Crystal; Theory; Remark; Unrelaxed work of separation [J/m²]
Ti3La gate on ZrO2; ML-DFT-r2SCAN; a learned potential made the glass; 3.82